# ML estimates (not first-principles results)

Calculations on TlZnPS in P3m1 with ML-r2SCAN yield a shear elastic modulus of 27.2 GPa.

Calculations on a (0 0 1) slab of HfCuTiSb in P4/nmm with an ML model of the study of adsorption in HSE06 (starting from r²SCAN's structures) yield an oxygen adsorption energy calculated with the HSE06 hybrid functional of -1.01 eV.

Calculations on amorphous B88Cu12 oxynitride with 52% N with ML-r²SCAN+rVV10 (remark: a learned potential made the glass) yield a modulus of elasticity of 91 GPa.

Calculations on a (11-24) slab of GaMn3Zr2 in P63/mmc with ML-r2SCAN yield a DFT-r2SCAN adsorption energy of atomic fluorine of -2.54 eV.

Calculations on N on O's site in Y2O3 in Ia-3 with ML-HSE06 (remark: further charges may be stable) yield an ε(0/-1) − Ev of 2.44 eV.

With ML-r²SCAN+rVV10 with HSE06 band edges, we obtain for the Os(0001)/1L-GaSe junction (remark: this method failed a lab check) a barrier height ΦBn of 0.87 eV.

With ML-HSE06 with spin-orbit coupling where it matters, over all directions, we obtain for Cd8TeSe7 in F-43m a CBM effective mass of 0.107 m_e.

With ML-r²SCAN with HSE06 band edges, we obtain for an indium-for-zinc substitution (In_{Zn}) in PtZnF6 in R-3 (growth conditions most conducive to defect formation) (remark: further charges may be stable) a defect formation energy E^f for a mid-gap Fermi level of 0.40 eV.

Calculations on Co4Y3 in C2/m with ML-r2SCAN yield a bulk resistivity at room temperature of 95 μΩ·cm.

Calculations on Cu0.44Hf0.06Si0.5 glass with ML-r2SCAN (remark: a learned potential made the glass; the modulus is about 15% above a fully relaxed glass's) yield a modulus of elasticity of 108 GPa.

Calculations on a (01-18) slab of IrNi2Sr in R3m with ML-r2SCAN yield a work function of 3.40 eV.

With ML-r2SCAN, we obtain for NiLaSb in F-43m (remark: without LO-TO splitting) a top zone-centre optical mode of 155 cm⁻¹.

With ML-r2SCAN, we obtain for a neutral O vacancy in CaGeO3 in Pnma (O-rich) a formation enthalpy of 4.88 eV.

With ML-r2SCAN, we obtain for SrYHoZn5Au2 in R-3m a shear elastic modulus of 30.1 GPa.

With ML-r2SCAN, we obtain for RhVHf9Ba3O19 in Cmmm a ΔEf of -3.36 eV per atom.

With ML-r2SCAN, we obtain for HgCd8Mg3Se9S3 in Imm2 a bulk modulus K of 53 GPa.

With ML-r2SCAN, we obtain for LuYF6 in R-3 a ΔEf of -3.92 eV per atom.

With ML-r2SCAN, we obtain for a neutral platinum monovacancy (V_{Pt}) in Rh3P2Pt2 in C2/m (Pt-rich conditions) a formation enthalpy of 0.70 eV.

With ML-r2SCAN, we obtain for GaIn8Ag3 in Pm-3m an estimated energy gap of 0.00 eV.

Calculations on tetragonal TaO2(110) on cubic MgAl2O4(100) with ML-r²SCAN+rVV10 with HSE06 band edges (remark: this method failed a lab check) yield a barrier height ΦBn of 2.69 eV.

With ML-r2SCAN, we obtain for a neutral chromium monovacancy (V_{Cr}) in Rh3Mo2NiCr2 in Cmcm (Cr-rich conditions) a formation enthalpy of 2.14 eV.

Calculations on AlGaInMnO6 in P3m1 with ML-r2SCAN yield a shear elastic modulus of 82 GPa.

With ML-r²SCAN, with HSE06's ε∞, we obtain for Sn4Gd3NdO14 in R-3m a static relative permittivity of 18.7.

Calculations on TmBiS3 in R3m with ML-r²SCAN and r²SCAN+rVV10 yield a static relative permittivity of 25.4.